These calculated values have been blurred a little, so none is exact

With approximate HSE06, we obtain for a nearest-neighbor P_Si–O_C pair in β-silicon carbide a triple donor level (3+/2+) above Ev of 0.03 eV.
Calculations on migration of the Be interstitial in rutile germanium dioxide (2+ charge state) with approximate HSE06 yield a migration energy barrier along the [0 0 1] direction of 0.66 eV.